| Crystal | Space group | Theory | B0 [GPa] |
|---|---|---|---|
| BaZn5Rh2 | Immm, no. 71 | ML-r2SCAN meta-GGA | 66 |